CrAlSc$_2$O$_6$ (R3) / ML-r2SCAN+U and HSE06 / max. shear d coefficient 8 pC/N